| formula | method | remark | electron barrier from the first layer into the second [eV] |
|---|---|---|---|
| β-Al1.25In0.5Ga0.25O3/β-Al1.25In0.25Ga0.5O3 heterojunction, strained to β-Al0.25Ga1.75O3 (−201) | an ML model of a dielectric-dependent hybrid + SOC | this method failed a lab check | 0.2 |
| KTa0.5Nb0.5O3/NaSbO3 heterojunction, strained to KNbO3 (001) | an ML model of a dielectric-dependent hybrid + SOC | this method failed a lab check | -1.0 |
| LaScO3/KNb0.5Sb0.5O3 heterojunction, strained to Sr0.5Ca0.5Zr0.75Ti0.25O3 (001) | an ML model of a dielectric-dependent hybrid + SOC | this method failed a lab check | -2.1 |
| SrHfO3/SrSnO3 heterojunction, strained to PbZr0.25Sn0.75O3 (001) | an ML model of a dielectric-dependent hybrid + SOC | this method failed a lab check | -2.5 |